Surrogate-model predictions

Q: What does ML-estimated r2SCAN+rVV10 give for cubic TiPtGe(100) with a hexagonal NbN(10-10) overlayer (remark: this method failed a lab check: work of separation)?
A: The work of separation is 2.26 J m⁻².

Q: What does ML-estimated r2SCAN+rVV10 give for rhombohedral Sr2NI(0001) with a cubic NiAl(110) overlayer (remark: this method failed a lab check: work of separation)?
A: The work of separation is 0.22 J m⁻².

Task: estimate the ML-estimated r2SCAN+rVV10 result for antiperovskite K3OI(100) with an orthorhombic Sb2S3(100) overlayer.
Answer: work of separation 0.79 J m⁻²

Q: What does ML-estimated r2SCAN+rVV10 give for cubic PbSe(110) with a hexagonal Mg(10-11) overlayer (remark: this method failed a lab check: work of separation)?
A: The work of separation is 0.9 J m⁻².

Task: estimate the ML-estimated r2SCAN+rVV10 result for Pbcn FeAl3Si2(100) on Fm-3m TiN(100).
Answer: work of separation 1.3 J m⁻²

Q: What does ML-estimated r2SCAN+rVV10 give for rhombohedral BiI3(01-12) with a β-Mo2N(100) overlayer (remark: this method failed a lab check: work of separation)?
A: The work of separation is 1.28 J m⁻².

Task: estimate the ML-estimated r2SCAN+rVV10 result for cubic Cs2SnCl6(111) with an α-Ta(110) overlayer (remark: this method failed a lab check: work of separation).
Answer: work of separation 1.86 J m⁻²

Q: What does ML-estimated r2SCAN+rVV10 give for orthorhombic GeAsSe(001) with a tetragonal TaP(101) overlayer (remark: this method failed a lab check: work of separation)?
A: The work of separation is 1.18 J m⁻².

Q: What does ML-estimated r2SCAN+rVV10 give for cubic MgTe2(100) with a rutile RuO2(110) overlayer (remark: this method failed a lab check: work of separation)?
A: The work of separation is 1.33 J m⁻².

Q: What does ML-estimated r2SCAN+rVV10 give for tetragonal CaO2(001) with a monoclinic Ag2SiS3(001) overlayer?
A: The work of separation is 0.43 J m⁻².

Task: estimate the ML-estimated r2SCAN+rVV10 result for trigonal MgI2(0001) with a hexagonal MoS2(0001) overlayer.
Answer: work of separation 0.25 J m⁻²

Q: What does ML-estimated r2SCAN+rVV10 give for orthorhombic PdGe(101) with a CsCl-type YbPd(111) overlayer?
A: The work of separation is 2.84 J m⁻².

Q: What does ML-estimated r2SCAN+rVV10 give for WC-type ZrTe(10-10) with a cubic LaMg2(100) overlayer?
A: The work of separation is 1.29 J m⁻².

Q: What does ML-estimated r2SCAN+rVV10 give for hexagonal LaZn5(0001) with a hexagonal Ho(0001) overlayer?
A: The work of separation is 2.91 J m⁻².

Q: What does ML-estimated r2SCAN+rVV10 give for tetragonal CuAl2(110) with a hexagonal Mg(0001) overlayer?
A: The work of separation is 1.68 J m⁻².

Q: What does ML-estimated r2SCAN+rVV10 give for hexagonal AuSn(10-11) with a trigonal TiTe2(0001) overlayer?
A: The work of separation is 0.7 J m⁻².